Approximate values: calculated results with some random noise added.

Using approximate hybrid DFT (HSE06), we find that the binding energy of the complex for neutral defects (energy cost of separating the pair) for the F-Hf pair (F(O)–Hf(Al)) in sapphire (Al₂O₃) is about 1.68 eV.
Property: metastable (+1/0) donor level below the conduction band; system: the C-Mg pair (C(N)–Mg(Al)) in wurtzite AlN; approximate hybrid DFT (HSE06) value: about 5.4 eV.
Note on the ZrTe₂/monolayer HfS₂ contact: unrelaxed work of adhesion with approximate r2SCAN+rVV10 is about 0.48 J/m².
Density functional theory with approximate hybrid DFT (HSE06) puts the metastable (+5/+4) transition level below the conduction band for the Li-S pair (Li(Zn)–S(O)) in B4 ZnO (remark: Li_Zn–S_O(+5) can rearrange into a lower defect; Li_Zn–S_O(+5) may not be converged) at 2.19 eV.
Based on approximate hybrid DFT (HSE06), the binding energy of the complex for Fermi energy at mid-gap (energy cost of separating the pair) for the O-O pair (O(As)–O(As)) in zinc-blende AlAs (remark: the host may rearrange around O_As–O_As(0)) is estimated at about 1.29 eV.
System: Mg interstitial migration in In₂O₃ (Ia3̄, No. 206, bixbyite, charge state +2); functional: approximate DFT (r2SCAN); migration barrier for 3D diffusion: 1.64 eV.
Approximate DFT (r2SCAN) puts the minimum segregation energy for magnesium in molybdenum at 450 K at -0.52 eV.
Property: conduction band offset of AlP with respect to In₀.₅Ga₀.₅As₀.₄₃₇₅P₀.₅₆₂₅; system: the In₀.₅Ga₀.₅As₀.₄₃₇₅P₀.₅₆₂₅/AlP heterojunction on GaAs(001); approximate HSE06 with spin–orbit coupling value: about -0.1 eV.
The entry for the N-H pair (N(As)–Hᵢ) in zinc-blende GaAs (F4̄3m, No. 216) (remark: the host may rearrange around N_As–H_i(-1)) records the approximate hybrid DFT (HSE06) binding energy of the complex for Fermi energy at the conduction band edge (energy cost of separating the pair) as 0.9 eV.
As for the arsenic dopant replacing silicon at site 1 of atomic plane 5 (coordinated by 4 Si) at the interface between silicon and amorphous Ti₀.₅₀Si₀.₅₀, wide sample 1, the change in electron Schottky barrier height with approximate HSE06 with spin–orbit coupling comes out at about -0.4 eV.
For Sr migration by the vacancy mechanism in SnO2 (P42/mnm, rutile, on Sn's site, paired with a vacancy of Sn, charge -6) (remark: The guest and the vacancy have formal charges of one sign, so they may repel, and be kept together only by the definition), the migration barrier for 3D diffusion at the approximate hybrid DFT (HSE06) level of theory is about 2.62 eV.
Estimated segregation energy from bulk Ge for the Si₀.₅Ge₀.₅/Ge(001) heterojunction with Br incorporated interstitially at the interface (at a coverage of 0.78 × 10¹⁴ atoms cm⁻²) (remark: the alloy is an ordered stand-in) (approximate DFT (r2SCAN)): about -0.2 eV.
